Machine-learning estimates, not calculations

Within ML-estimated r²SCAN+rVV10, a hexagonal PdTe (0001)/rhombohedral Ti₅Al₂C₃ (0001) stack is found to have an ideal work of separation of 3.64 J m-2.

a cubic Bi₄Si₃O₁₂ (110)/vacancy-ordered double perovskite Cs₂ZrCl₆ (110) stack was studied in ML-estimated r²SCAN+rVV10, where its ideal work of separation equals 0.24 J m-2.